Neural-network predictions

With ML-DFT-r2SCAN, we obtain for LiMgCr4Se8 in F-43m (remark: without LO-TO splitting) a highest phonon wavenumber at q = 0 (without LO–TO splitting) of 318 1/cm.
With ML-DFT-r2SCAN, we obtain for tetragonal YNb3(VO4)6 in P4mm (remark: without LO-TO splitting) a highest phonon wavenumber at q = 0 (without LO–TO splitting) of 1081 1/cm.